Learned estimates of DFT results for materials that may not exist:

Task: estimate the ML-HSE06 on a learned potential's paths result for Ba interstitial migration in Ba8Sr4Hf3Zr6Ti3O36 (P2, monoclinic) (ion charge: 2, path: the easiest).
Answer: migration barrier 0.49 eV

Task: estimate the ML-HSE06 on a learned potential's paths result for As migration by the vacancy mechanism in Pa2AsPS5O5 (P-1) (charge: 3, path: the easiest).
Answer: migration barrier 1.18 eV